Task: estimate the ML-HSE result for V_Te in RaNa2NpTe4 in Cm (remark: further charges may be stable).
Answer: (0/+1) level relative to the valence band maximum 1.2 eV

Q: What does ML-HSE give for the (101) surface of Mn2PtS6 in C2/m (from the bulk band edges)?
A: The IP is 6.3 eV.

Q: What does ML-RPBE give for the TaFe5C (111) surface in P4/mmm?
A: The RPBE adsorption energy of N is -1.3 eV.

Q: What does ML-r2SCAN+rVV10 with HSE06 band edges give for F-43m AlAs(110) on I4/mmm Ca4As2O(001)?
A: The valence band offset of the film with respect to the substrate is -0.3 eV.